The point defect N_O in O4 Sn3 (P2₁/c, No. 14) was studied in ML-HSE06 (remark: further charges may be stable), where its ε(1-/0) − E_v equals 0.75 eV.
Within ML-r2SCAN with HSE06 band edges, Li on Mg's site in MgSiN2 (Pna21) (remark: further charges may be stable) is found to have an ε(1-/0) − E_v of 1.06 eV.